melt-quenched amorphous 72ZnO-16WO₃-7GeO₂-5SiO₂ (mol%) / ML-r²SCAN+rVV10 (remark: a learned potential made the glass) / density: 5.70 g/cm^3
Ti₃AlB in P1, No. 1, (1 1 0) face / ML-r2SCAN meta-GGA / surface formation energy: 2.20 J/m²
AuAl₂ (111)–ML GeS interface / ML-r²SCAN+rVV10 / work per unit area to rigidly separate the interface: 1.24 J/m²
Ba₄Sr₆Ni₅Mo₅O₃₀ in P1̄, No. 2, 300 K / ML-r²SCAN+U / lattice thermal conductivity κ_pure of isotopically pure material: 2.15 W m⁻¹ K⁻¹
Sr2AlWO6 in I4/mmm / ML-r²SCAN+U / average electron effective mass: 1.15 m_0
Mn₃(TeO₃)₄ in P3m1, No. 156 / ML-r²SCAN+U+rVV10 / predicted band-gap energy: 1.05 eV
Ba₂CaZr₄C₂N₆O₆ in R3̄, No. 148 / ML-HSE06 hybrid DFT / predicted band-gap energy: 3.76 eV
Nb₃In in contact with Si (001) / ML-r2SCAN meta-GGA / interfacial energy: 0.27 J/m²
melt-quenched amorphous 56.8PbO-23.5Bi₂O₃-19.8HfO₂ (mol%) / ML-r²SCAN with HSE06's shift (remark: a learned potential made the glass; this method failed a lab check) / predicted Tauc gap: 2.92 eV
Rb₅Sn₂W₂O₁₃ in Cmcm, No. 63 / ML-r2SCAN meta-GGA / shear modulus μ: 45.1 GPa
Li₃BrCl₂ in Fdd2, No. 43, (0 1 0) face / ML-r2SCAN meta-GGA / ionization potential: 7.40 eV
junction between Si₀.₆₈₇₅Ge₀.₂₁₈₇₅Sn₀.₀₉₃₇₅ and Si₀.₅₉₃₇₅Ge₀.₄₀₆₂₅, coherently strained to (110)-oriented Si₀.₅Ge₀.₅ / ML-HSE06 with spin–orbit coupling (remark: this method failed a lab check) / valence band discontinuity ΔEv (positive if higher in Si₀.₆₈₇₅Ge₀.₂₁₈₇₅Sn₀.₀₉₃₇₅): 0.13 eV